Surrogate-model predictions

Calculations on substitutional Sn on the Si site and the V_O defect side by side in quartz (SiO2) (P3221) with ML-HSE06 yield an equilibrium binding energy at mid-gap of 1.89 eV. Calculations on Si on N's site next to interstitial Li in wurtzite GaN with surrogate HSE06 yield a defect-pair binding energy for Si_N(+3) + Li_i(+1) → Si_N–Li_i(+4) of -0.44 eV. Calculations on the Mo-on-Si substitution immediately neighbouring Be occupying one Si site in 4H-SiC with ML-estimated HSE06 yield a complex binding energy with E_F at mid-gap of 1.28 eV. Calculations on Zn on La's site next to interstitial Cu in rhombohedral LaAlO3 with ML-HSE06 yield a binding energy of the +3 complex of 1.22 eV. With surrogate HSE06, we obtain for an extra K atom between lattice sites and Y substituting for In on neighbouring sites in zinc-blende InP a binding energy (Fermi level at the conduction band's bottom) of 0.06 eV. Calculations on a complex of boron on the indium site and a carbon atom occupying an oxygen site in cubic In2O3 with ML-HSE06 yield a neutral complex dissociation energy of 2.04 eV. Calculations on a nearest-neighbor pair of Na in place of one Zr atom and an As atom occupying an O site in m-ZrO2 with ML-predicted HSE06 yield a binding energy when E_F lies at mid-gap of 1.96 eV. With surrogate HSE06, we obtain for Fe occupying one Hf site immediately neighbouring Y on the Hf sublattice in monoclinic HfO2 an energy released by the reaction Fe_Hf(-2) + Y_Hf(-1) → Fe_Hf–Y_Hf(-3) of -0.34 eV. Calculations on Ga on the Sb site paired with Na at a Ga site in zinc-blende GaSb with ML-predicted HSE06 yield a neutral binding energy of 0.93 eV. With ML-predicted HSE06, we obtain for Mg on Al's site next to interstitial Ni in sapphire (Al2O3) a complex binding energy with E_F at the valence band's top of 0.74 eV. Calculations on Hf on Al's site next to In on Al's site in wurtzite AlN with ML-HSE06 yield a binding energy of the 0 complex of 0.14 eV. With estimated HSE06, we obtain for the Zn monovacancy as a nearest neighbour of substitutional Zr on the Zn site in sphalerite ZnSe a binding energy (positive if they attract) (Zr_Zn(+2) + v_Zn(-2) → Zr_Zn–v_Zn(0)) of 1.62 eV. With estimated HSE06, we obtain for Al on Ti's site next to N on O's site in tetragonal SrTiO3 a binding energy (positive if they attract) (Fermi level at the host's own trapped hole's level) of 1.15 eV. With ML-estimated HSE06, we obtain for the Zn_Si substitutional defect paired with the Au-on-Si substitution at nearest-neighbour distance in silicon a binding energy for all-neutral constituents of 1.68 eV. With ML-predicted HSE06, we obtain for substitutional Se on the O sublattice beside F replacing an O atom in sinoite (Si2N2O) a binding energy (positive if they attract) (F_O(+1) + Se_O(0) → F_O–Se_O(+1)) of 0.23 eV. With estimated HSE06, we obtain for one Na atom in an interstitial position paired with Si at a site normally held by O at nearest-neighbour distance in alpha-quartz GeO2 (P3121) a reaction energy gain for Si_O(0) + Na_i(+1) → Si_O–Na_i(+1) of 0.58 eV. With ML-predicted HSE06, we obtain for a complex of a single Zr atom replacing Ga and Mo substituting for Ga at nearest-neighbour separation in β-Ga2O3 a charge-neutral pair binding energy of 0.08 eV. With estimated HSE06, we obtain for a complex of carbon at an oxygen site and a copper atom at an interstitial site in HfZrO4 (Pc) (an ordered alloy) a binding energy (positive if they attract) (C_O(+2) + Cu_i(+1) → C_O–Cu_i(+3)) of 0.49 eV. With ML-estimated HSE06, we obtain for the C_N-Si_N pair in h-BN (P63/mmc) a charge-conserving binding energy for C_N(0) + Si_N(+1) → C_N–Si_N(+1) of 1.23 eV. Calculations on C on N's site next to Mg on Si's site in beta-Si3N4 with surrogate HSE06 yield a binding energy with pair and constituents neutral of 1.87 eV. With ML-predicted HSE06, we obtain for the nearest-neighbour pair of Cl substituting for O and N on the O sublattice in anatase TiO2 (I41/amd) a binding energy associated with Cl_O(+1) + N_O(-1) → Cl_O–N_O(0) of 0.13 eV. Calculations on O substituting for Y in the first coordination shell of the Ti-on-Y substitution in bixbyite Y2O3 with surrogate HSE06 yield a binding energy (positive if they attract) (O_Y(0) + Ti_Y(+1) → O_Y–Ti_Y(+1)) of 0.85 eV. Calculations on interstitial Be and Sn substituting for Ge side by side in diamond-cubic Ge with estimated HSE06 yield a binding energy for all-neutral constituents of 0.16 eV. Calculations on Ge in place of one Cd atom next to Mg replacing a Cd atom in zinc-blende CdTe (F-43m) with ML-HSE06 yield an equilibrium binding energy at the conduction band's bottom of 0.14 eV.